Compound	Symmetry	Method	Hole mass [m_0]
francium silver fluoride (Fr₂AgF₈)	I4/mmm	ML-r²SCAN	7.3